Estimated by a model fitted to DFT

| Formula | Functional | Work per unit area to separate the interface into two free surfaces [J m⁻²] |
|---|---|---|
| Pbca HfO2(011) on Pbcn MgNb2O6(100) | estimated r²SCAN+rVV10 | 2.22 |
| film of Zr<sub>5</sub>Al<sub>3</sub>C(10-11) (P6<sub>3</sub>/mcm) on CoSn<sub>2</sub>(101) (I4/mcm) | estimated r²SCAN+rVV10 | 2.7 |